Predictions of a model fitted to DFT for possibly hypothetical materials:

| Compound | Space group | System | Theory | Result |
|---|---|---|---|---|
| monoclinic CsNa2Lu7O12(131) slab | No. 12 | from the bulk band edges | ML-r²SCAN | E_vac − E_VBM 4.90 eV |
| CsRb2LaCl6 | R3 | - | ML-r2SCAN+rVV10 | estimated VBM–CBM gap 5.33 eV |
| LaAgRu2Ga2 | Amm2 | - | ML-r²SCAN | free-carrier plasma frequency 2.97 eV |
| rhombohedral Na16Ta2ON8(10-14) slab | No. 148 | from the bulk band edges | ML-HSE | E_vac − E_VBM 3.05 eV |